BaGeAl2Si (P4/mmm) | ML-r²SCAN | absorption of a small sphere in water (400 to 700 nm): 7.75 μm²/μm³
Ba1 Ca1 Ir1 Y1 Zn1 (C222) | ML-r²SCAN | absorption of a small sphere in water (400 to 700 nm): 24.6 μm²/μm³
Ga2 Hg1 Si2 (P1) | ML-r2SCAN+rVV10 | absorption of a small sphere in water (400 to 700 nm): 7.84 μm²/μm³
Ag1 Cu1 Ga1 Pd1 (F-43m) | ML-r²SCAN | absorption of a small sphere in water (400 to 700 nm): 39.0 μm²/μm³
Ir4 La1 Y1 (Imm2) | ML-r²SCAN | absorption of a small sphere in water (400 to 700 nm): 11.8 μm²/μm³
Ni1 Sc2 Si3 (Pmmn) | ML-r²SCAN | absorption of a small sphere in water (400 to 700 nm): 13.6 μm²/μm³
SrLaZnTl (F-43m) | ML-r²SCAN | absorption of a small sphere in water (400 to 700 nm): 22.6 μm²/μm³
Mg3Ti4N4 (P-3m1) | ML-r²SCAN | absorption of a small sphere in water (400 to 700 nm): 23.2 μm²/μm³
Ag2 B1 Se4 Sn1 (Fmm2) | ML-r2SCAN+rVV10 | absorption of a small sphere in water (400 to 700 nm): 9.2 μm²/μm³
Ga2 In2 O5 Zn2 (P3121) | ML-r²SCAN | absorption of a small sphere in water (400 to 700 nm): 20.0 μm²/μm³
Bi1 Mg1 Pd1 (P63mc) | ML-r²SCAN | absorption of a small sphere in water (400 to 700 nm): 12.6 μm²/μm³
Y1 Zn2 (P63/mmc) | ML-r²SCAN | absorption of a small sphere in water (400 to 700 nm): 20.8 μm²/μm³
Co2 Ir3 Rh1 (P42/mcm) | ML-r²SCAN | absorption of a small sphere in water (400 to 700 nm): 7.67 μm²/μm³
Al1 Ir1 Sc1 (Pnma) | ML-r²SCAN | absorption of a small sphere in water (400 to 700 nm): 14.1 μm²/μm³
La2 Pd1 Pt4 Sb3 (P-4m2) | ML-r²SCAN | absorption of a small sphere in water (400 to 700 nm): 16.9 μm²/μm³
Hf6AgSi2 (C2/m) | ML-r²SCAN | absorption of a small sphere in water (400 to 700 nm): 15.2 μm²/μm³
Ge1 Pt1 Y1 Zr1 (C2/m) | ML-r²SCAN | absorption of a small sphere in water (400 to 700 nm): 15.5 μm²/μm³
Ga1 La1 Sn1 Sr1 (Cm) | ML-r²SCAN | absorption of a small sphere in water (400 to 700 nm): 14.9 μm²/μm³
Al3 Ba11 C8 In3 La2 Si6 (P4mm) | ML-r²SCAN | absorption of a small sphere in water (400 to 700 nm): 17.3 μm²/μm³
As2 Ba1 Sc2 Sr1 (P-3m1) | ML-r2SCAN+rVV10 | absorption of a small sphere in water (400 to 700 nm): 13.2 μm²/μm³
Ca3 Ge7 Rh3 Ti1 Zn5 (P63mc) | ML-r²SCAN | absorption of a small sphere in water (400 to 700 nm): 13.7 μm²/μm³
Bi1 Gd4 S5 Sc4 (Cmcm) | ML-r²SCAN | absorption of a small sphere in water (400 to 700 nm): 25.8 μm²/μm³
Al2 Rh3 Y1 (P6/mmm) | ML-r²SCAN | absorption of a small sphere in water (400 to 700 nm): 21.4 μm²/μm³
Ir1 La5 Se4 (I4/mmm) | ML-r2SCAN+rVV10 | absorption of a small sphere in water (400 to 700 nm): 15.0 μm²/μm³
Ir1 Sc2 Si8 (R3m) | ML-r²SCAN | absorption of a small sphere in water (400 to 700 nm): 10.7 μm²/μm³
Ca1 Ga4 Ir1 Rh2 (R-3m) | ML-r²SCAN | absorption of a small sphere in water (400 to 700 nm): 18.0 μm²/μm³
Ba1 Ge1 Ir1 Sn2 (P1) | ML-r²SCAN | absorption of a small sphere in water (400 to 700 nm): 16.2 μm²/μm³
Au1 Li1 Te1 (F-43m) | ML-r²SCAN | absorption of a small sphere in water (400 to 700 nm): 9.1 μm²/μm³
Co3 Si2 W3 (Pmmm) | ML-r²SCAN | absorption of a small sphere in water (400 to 700 nm): 9.7 μm²/μm³
Mn6FeSn3Pd19Au6 (Fm-3m) | ML-r²SCAN | absorption of a small sphere in water (400 to 700 nm): 18.0 μm²/μm³
Bi3 Se2 Te2 (C2/m) | ML-r2SCAN+rVV10 | absorption of a small sphere in water (400 to 700 nm): 8.35 μm²/μm³
Mn1 Ni1 Pt1 Ta12 Ti1 (P3m1) | ML-r²SCAN | absorption of a small sphere in water (400 to 700 nm): 12.0 μm²/μm³